Machine-learning estimates, not calculations

Compound	Symmetry	Case	Theory	Remark	Result
wurtzite AlN	P63mc	Ni on Al's site next to Zr on Al's site	estimated hybrid DFT (HSE06)	shallow levels aren't counted	(0/-) level relative to the valence band maximum 4.42 eV
diamond-cubic germanium	Fd-3m	pair made of substitutional phosphorus and interstitial copper	ML-hybrid DFT (HSE06)	shallow levels aren't counted	(2+/0) level relative to the valence band maximum 0.53 eV
polar orthorhombic hafnium(IV) oxide	Pca2_1	pair made of phosphorus incorporated on the hafnium sublattice and yttrium incorporated on the hafnium sublattice	ML-estimated hybrid DFT (HSE06)	shallow levels aren't counted	(2-/4-) level relative to the valence band maximum 5.23 eV
zinc-blende gallium monoarsenide	F-43m	pair made of tungsten incorporated on the gallium sublattice and an arsenic monovacancy	ML-estimated hybrid DFT (HSE06)	shallow levels aren't counted	(2+/+) level relative to the valence band maximum 0.51 eV
zinc-blende SiGe	F-43m	Ag on Si's site next to Ru on Ge's site, an ordered alloy	surrogate hybrid DFT (HSE06)	shallow levels aren't counted	(0/-) level relative to the valence band maximum 0.84 eV
beta-gallium sesquioxide	-	pair made of titanium incorporated on the gallium sublattice and interstitial potassium	ML-estimated hybrid DFT (HSE06)	shallow levels aren't counted	(2+/+) level relative to the valence band maximum 3.13 eV
cubic diamond (carbon)	-	pair made of substitutional beryllium and substitutional cadmium	ML-predicted hybrid DFT (HSE06)	shallow levels aren't counted	(+/0) level relative to the valence band maximum 0.8 eV
corundum (aluminum(III) oxide)	-	pair made of phosphorus incorporated on the aluminum sublattice and tantalum incorporated on the aluminum sublattice	surrogate hybrid DFT (HSE06)	shallow levels aren't counted	(3-/4-) level relative to the valence band maximum 7.64 eV